Compound & Space group & System & Functional & Remark & Result \\
\hline
Ca2RhZn3Ge4 & P-4m2 & - & ML-r2SCAN & - & N(E$_{F}$) 0.41 per eV per atom \\
SnBi(SeO3)2Cl & Cmc21 & - & ML-r2SCAN & - & Frohlich coupling strength for holes 7 \\
Li$_{2}$BaSnS$_{4}$ & I-42m & - & ML-r2SCAN & - & Young's modulus E 53 GPa \\
Ba$_{2}$GeSb$_{4}$S$_{10}$ & P4$_{2}$/mbc & Al$_\text{Ge}$ & ML-HSE06 & further charges may be stable & (0/−) level's depth below the conduction band minimum 1.8 eV \\
BiSrTeO$_{6}$ & P-31c & - & ML-r2SCAN & - & Drude plasma energy (maximum over directions) 1.2 eV \\
AgGa3Al2 & C2/m & - & ML-r2SCAN & - & cohesive energy (E$_{coh}$) 3.0 eV/atom \\
Ag$_{3}$SF & R3 & - & ML-r2SCAN & - & phonon contribution to the Helmholtz free energy (T = 100 K) 14 meV/atom \\
NbIrZnAl & Pmmm & - & ML-r2SCAN & - & lowest of the three principal unscreened plasma energies 5.0 eV \\